Properties predicted by machine learning for materials that may not exist.

formula	functional	remark	unrelaxed work of separation [J/m²]
lanthanum electrode on amorphous zirconia	ML-r2SCAN meta-GGA	a learned potential made the glass	3.85
crystalline Mg<sub>3</sub>CrC<sub>4</sub> electrode on amorphous alumina	ML-r2SCAN meta-GGA	a learned potential made the glass	2.22
AuSr electrode on amorphous hafnium oxide, with 2 O/nm² at the interface	ML-r2SCAN meta-GGA	a learned potential made the glass	2.51
crystalline Mg<sub>3</sub>NbC<sub>4</sub> electrode on amorphous zirconia	ML-r2SCAN meta-GGA	a learned potential made the glass	3.18